Estimated by a model fitted to DFT

crystal & method & work of separation [J/m2] \\
\hline
B1 NdSb(100) on top of NaCl-type PaN(100) & surrogate r²SCAN+rVV10 & 1.26 \\